crystal & space group & method & vibrational free energy (1000 K) [meV/atom] \\
\hline
Al4Os3B6 & C2/m & ML-r2SCAN meta-GGA & -179 \\
YAlPt2 & R3 & ML-r2SCAN meta-GGA & -433 \\
Al17Fe5Si12Ni4 & P-4m2 & ML-r2SCAN meta-GGA & -252 \\
PbBi2O4 & P21 & ML-r2SCAN meta-GGA & -355 \\